compound; method; remark; zero-frequency dielectric constant
amorphous Al2O3-Ta2O5-TeO2-ZrO2 (molar ratio 55.3:20.2:19.3:5.3); ML-r2SCAN; a learned potential made the glass; 11.9
amorphous ZnO-Ga2O3-GeO2 (molar ratio 52.4:22:25.6); ML-r2SCAN; a learned potential made the glass; 11.2
amorphous Al2O3-La2O3-Na2O (molar ratio 53:27:20); ML-r2SCAN; a learned potential made the glass; 12.5
amorphous Si0.79W0.21O0.88N0.88; ML-r2SCAN; a learned potential made the glass; 8.1
amorphous In0.73Sn0.15Zn0.12O1.515; ML-r2SCAN; a learned potential made the glass; 15.8
amorphous TiO2-HfO2-Nb2O5 (molar ratio 76.9:20.5:2.6); ML-r2SCAN; a learned potential made the glass; 28.0
amorphous Ge33Te31S22Se14; ML-r2SCAN; a learned potential made the glass; 13.9
amorphous Ta2O5-SiO2-Bi2O3 (molar ratio 38.8:45:16.3); ML-r2SCAN; a learned potential made the glass; 14.3
amorphous Al56Zn32Nb12 oxide; ML-r2SCAN; a learned potential made the glass; 11.6
amorphous SnO2-ZnO-Ga2O3 (molar ratio 75.7:16.2:8.1); ML-r2SCAN; a learned potential made the glass; 14.3
amorphous Si0.73Ta0.27ON0.76; ML-r2SCAN; a learned potential made the glass; 9.1
amorphous Si70C14O9Nb7 (density 2.044 g/cm³); ML-r2SCAN; a learned potential made the glass; 15.6
amorphous Se54Sb41Ge5; ML-r2SCAN; a learned potential made the glass; 26.1
amorphous N56Sc37O7 (density 3.077 g/cm³); ML-r2SCAN; a learned potential made the glass; 18.6
amorphous Ga31As9Se60; ML-r2SCAN; a learned potential made the glass; 11.6
amorphous Al0.49Si0.37Y0.14O0.32N0.91; ML-r2SCAN; a learned potential made the glass; 11.2
amorphous SnO2-ZnO-MgO (molar ratio 41:35:24); ML-r2SCAN; a learned potential made the glass; 13.6
amorphous In2O3-TiO2-SnO2-HfO2 (18 mol% TiO2, 13.1 mol% SnO2 and 4.9 mol% HfO2, balance In2O3); ML-r2SCAN; a learned potential made the glass; 17.5
amorphous Zr76Al24 oxynitride with 32% N; ML-r2SCAN; a learned potential made the glass; 23.6
amorphous Si0.94Ba0.06O0.68N0.84; ML-r2SCAN; a learned potential made the glass; 7.21
amorphous In51Zn39Hf7Sn3 oxide; ML-r2SCAN; a learned potential made the glass; 15.7
amorphous ZrO2-ZnO (molar ratio 56:44); ML-r2SCAN; a learned potential made the glass; 20.5
amorphous La48Sr26Al26 oxynitride with 47% N; ML-r2SCAN; a learned potential made the glass; 21.6
amorphous Si0.8Zr0.16B0.04O0.83N0.77; ML-r2SCAN; a learned potential made the glass; 8.2
amorphous Al2O3-GeO2-ZrO2 (molar ratio 42.9:41.4:15.7); ML-r2SCAN; a learned potential made the glass; 10.0
amorphous HfO2-TiO2-ZrO2 (30 mol% TiO2 and 5 mol% ZrO2, balance HfO2); ML-r2SCAN; a learned potential made the glass; 22.0
amorphous Se79Hf21; ML-r2SCAN; a learned potential made the glass; 13.7
amorphous Al43C40Si17 (density 2.628 g/cm³); ML-r2SCAN; a learned potential made the glass; 14.0
amorphous Al50Si39Ti11 oxide; ML-r2SCAN; a learned potential made the glass; 6.97
amorphous ZnO-doped Ta2O5 (11.3 mol% ZnO); ML-r2SCAN; a learned potential made the glass; 19.3
amorphous Ta66Nb16Zr10Ga8 oxide; ML-r2SCAN; a learned potential made the glass; 18.7
amorphous Pb50Bi30Mo10Ta10 oxide; ML-r2SCAN; a learned potential made the glass; 21.6